| Formula | Symmetry | Theory | Effective mass of holes [m0] |
|---|---|---|---|
| monoclinic Gd3VGaFe5O16 | P2_1/c | ML-r2SCAN | 4 |